# Values estimated by a neural network for real and hypothetical materials

LiCl (R3)
functional: ML-r2SCAN meta-GGA
remark: without LO-TO splitting
top zone-centre optical mode: 358 cm-1

Zn3BeS4 (I-42m), (001) surface, from the bulk band edges
functional: ML-HSE06 hybrid DFT
ionization potential (IP): 6.3 eV

Ti₅Ni₂ (P6₃/mmc)
functional: ML-r²SCAN+rVV10
remark: without LO-TO splitting
top zone-centre optical mode: 311 cm-1

CaO(100) (Fm3̄m) grown on KCuO₂(110) (Cmcm)
functional: ML-r²SCAN+rVV10 with HSE06 band edges
valence-band edge of CaO above that of KCuO₂: 0.8 eV